HfIn2MnO6 in Ibca by ML-r²SCAN+U -> bulk modulus 167 GPa